# Machine-learning estimates for real and hypothetical materials

Q: What does ML-r2SCAN+rVV10 give for 2L-FeS (remark: this method failed a lab check)?
A: The interfacial work of separation is 0.329 J m-2.

Q: What does ML-r2SCAN+rVV10 give for rhombohedral V$_2$CTe$_2$ in R$\bar{3}$m, no. 166?
A: The ΔE$_f$ is -0.44 eV/atom.

Q: What does ML-DFT (r2SCAN) give for the Bi_Zr–Zr_Bi double antisite in orthorhombic ZrBi in Cmcm, no. 63 (charge: 0)?
A: The formation energy of a close antisite pair is 3.58 eV.

Q: What does ML-r2SCAN+rVV10 give for amorphous B55N28Si17 oxide (remark: a learned potential made the glass)?
A: The Young's modulus of elasticity is 39.6 GPa.